Estimated by a model fitted to DFT

HfN(100) on Nb3B2(110) by surrogate r²SCAN+rVV10 => work of separation 3.49 J/m²
ZnSiAs2(100) on KMgF3(100) by surrogate r²SCAN+rVV10 => work of separation 0.25 J/m²